A fitted model's guesses for real and hypothetical materials (not calculations).

crystal & method & remark & result \\
\hline
Ba0.5Sr0.5TiO3/SrHfO3 heterojunction (substrate: SrZr0.5Ti0.5O3(001)) & an ML model of a dielectric-dependent hybrid + SOC & this method failed a lab check & electron barrier from Ba0.5Sr0.5TiO3 into SrHfO3 2.31 eV \\
amorphous silicon scandium oxynitride (Sc/(Si+Sc) = 0.19, N/(N+O) = 0.14) & ML-DFT-HSE06 & a learned potential made the glass & predicted electronic gap counting tail states 4.72 eV \\